## orthorhombic MoN2F5 in Immm
ML-r²SCAN+U+rVV10 results
mh: 9.8 m₀

## a-Si0.71Al0.14La0.11Ta0.04O1.9
an ML model of a learned potential results
ρ: 2.91 g cm⁻³

## monoclinic strontium gallium oxide (SrGa2O2) in C2/m, (001) face
ML-DFT-r2SCAN results
surface energy: 0.59 J/m2

## amorphous silicon oxynitride (SiO1.286N0.476)
ML-DFT-r2SCAN results
remark: a learned potential made the glass
formation energy per atom: -2.30 eV atom⁻¹

## orthorhombic Li6NBr3 in Ibca
ML-DFT-HSE06 results
predicted E_gap: 3.43 eV

## Ge/InxAl1−xP (x = 0.6875) heterostructure (substrate: In0.75Al0.25As(001))
ML-HSE06+SOC results
remark: this method failed a lab check
conduction band offset ΔEc (positive if lower in the first layer): 0.64 eV

## monoclinic calcium gallium niobium oxide (CaGaNbO5) in C2/c
ML-DFT-HSE06 results
predicted E_gap: 4.66 eV

## CuAl/InGaP2 (001)
ML-r²SCAN with HSE06 band edges results
remark: this method failed a lab check
n-type Schottky barrier: 0.77 eV